Estimates, from a fitted model

Columns: ML-estimated melting point [K]; ML-estimated thermal conductivity [W/(m K)]
K3Zr | 520, 32.9
BiTeF | 880, 1.08
PAu [P63/mmc] | 960, 5.9
CePt2 [#191] | 2100, 10.8
LiBr0.1Cl0.9 | 840, 2.04
Sr6ZrNi2O10 | 2200, 2.10
Cd3As4P6O28 | 1100, 3.35
F8Pb3 | 850, 0.89
Cs6Nd2NbI17 | 910, 0.337
Ta3Bi [#223] | 2000, 5.4
EuMgSnSe4 | 1200, 0.99
In5Cl8.64F0.36 | 520, 0.68
CaCe6O10 | 2400, 2.32
K2BaC4N4 | 510, 1.86
Lu2W2O9 | 1800, 2.97
SiGePd | 990, 21.3